Approximate values from a learned model (not calculations)

At the ML-r2SCAN meta-GGA level, Hf2Ni on AlAs(110) shows an interface energy of 0.4 J/m².
According to ML-r2SCAN+rVV10 with HSE06 band edges, Zr (0001) bonded to Sr$_{2}$TiO$_{4}$ (001) (K2NiF4 structure) has an electron barrier of -0.2 eV.